Rough figures, taken from calculations and perturbed at random

approximate HSE06 gives In at a Ge site paired with an In atom occupying a Ge site in germanium a fixed-charge binding energy (q = -1) of -0.24 eV. approximate HSE06 gives the 1NN complex of the Sn_In substitutional defect with an empty Ga lattice site in InGaZnO4 in P2/m (an ordered alloy) (remark: v_Ga can rearrange into a lower defect) a binding energy (positive if they attract) (Sn_In(+1) + v_Ga(-3) → Sn_In–v_Ga(-2)) of 1.11 eV. approximate HSE06 predicts that a single N interstitial and Hf substituting for Al on neighbouring sites in wurtzite AlN has a binding energy for all-neutral constituents of 2.78 eV. approximate HSE06 gives F in place of one O atom next to a vacancy on the O site in wurtzite ZnO a binding energy (positive if they attract) (F_O(+1) + v_O(0) → F_O–v_O(+1)) of 0.23 eV. approximate HSE06 predicts that F in place of one O atom paired with Ge in place of one Si atom in low quartz (SiO2) has a binding energy for E_F pinned at mid-gap of 0.2 eV. approximate HSE06 predicts that Mg substituting for B paired with the O-on-N substitution at nearest-neighbour distance in hexagonal BN has a stabilization energy of the pair in Mg_B(0) + O_N(+1) → Mg_B–O_N(+1) of 2.19 eV. approximate HSE06 gives N on O's site next to a vacancy of O in m-HfO2 a binding energy (Fermi level at mid-gap) of 1.16 eV. approximate HSE06 predicts that Al on Hf's site next to Ta on Hf's site in HfZrO4 in Pc (an ordered alloy) has a binding energy for Al_Hf(-1) + Ta_Hf(+1) → Al_Hf–Ta_Hf(0) of 0.5 eV. approximate HSE06 gives C at an interstitial site and B on the Si sublattice side by side in 4H-SiC a binding energy (positive if they attract) (B_Si(-1) + C_i(+2) → B_Si–C_i(+1)) of 4.19 eV. approximate HSE06 gives silicon substituting for gallium beside silicon substituting for gallium in zinc-blende GaAs in F-43m a complex binding energy, Si_Ga(+1) + Si_Ga(+1) → Si_Ga–Si_Ga(+2) of 0.01 eV. approximate HSE06 predicts that F on O's site next to La on Al's site in corundum (Al2O3) has a fixed-charge binding energy for F_O(+1) + La_Al(+1) → F_O–La_Al(+2) of 0.04 eV. approximate HSE06 predicts that the Zn_Ga-H_i complex in monoclinic Ga2O3 has a binding energy associated with Zn_Ga(-1) + H_i(+1) → Zn_Ga–H_i(0) of 1.14 eV. approximate HSE06 gives F on O's site next to F on O's site in orthorhombic Si2N2O (remark: the host may rearrange around F_O(0)) a charge-neutral pair binding energy of 1.98 eV. approximate HSE06 predicts that Li on Ga's site next to S on N's site in wurtzite GaN in P63mc has a binding energy when E_F lies at the conduction band's bottom of 1.8 eV. approximate HSE06 predicts that a complex of an interstitial O atom and N occupying one Si site at nearest-neighbour separation in diamond cubic Si has a binding energy, neutral complex from neutral partners of 1.02 eV. approximate HSE06 predicts that the Na_Mg-V_Mg complex in MgO in Fm-3m has an energy released by the reaction Na_Mg(-1) + v_Mg(-2) → Na_Mg–v_Mg(-3) of -1.01 eV. approximate HSE06 predicts that the V_O-H_i pair in wurtzite BeO (remark: the atom fills the vacancy) has an energy lowering upon pairing, v_O(0) + H_i(+1) → v_O–H_i(+1) of 3.4 eV. approximate HSE06 predicts that a complex of sodium in place of one tin atom and a sodium atom occupying a tin site in alpha-SnO has an energy lowering upon pairing, Na_Sn(-1) + Na_Sn(-1) → Na_Sn–Na_Sn(-2) of -0.39 eV. approximate HSE06 predicts that a Ge vacancy beside F on the O site in rutile GeO2 (remark: F_O–v_Ge can rearrange into a lower defect; v_Ge can rearrange into a lower defect) has a binding energy (attraction positive) for F_O(+1) + v_Ge(-3) → F_O–v_Ge(-2) of 2.35 eV. approximate HSE06 gives Si occupying one Zr site with substitutional C on the O site as its nearest neighbour in monoclinic ZrO2 in P21/c (remark: the host may rearrange around C_O(+4)) a binding energy (attraction positive) for C_O(+4) + Si_Zr(0) → C_O–Si_Zr(+4) of 2.93 eV. approximate HSE06 gives substitutional Mg on the Al site adjacent to a single Mg atom replacing Al in rhombohedral LaAlO3 in R-3c a binding energy of the complex formed via Mg_Al(-1) + Mg_Al(-1) → Mg_Al–Mg_Al(-2) of -0.29 eV. approximate HSE06 predicts that a single La vacancy and F substituting for O on neighbouring sites in hexagonal La2O3 in P-3m1 (remark: F_O–v_La can rearrange into a lower defect) has a complex binding energy for total charge -4 of 0.31 eV.